# Predictions of a model fitted to DFT for possibly hypothetical materials (not calculations)

When a neutral Fe vacancy defect in Fe6GeB2 [No. 189] (under iron-rich conditions) is calculated with ML-r2SCAN, the unrelaxed formation energy is 1.6 eV.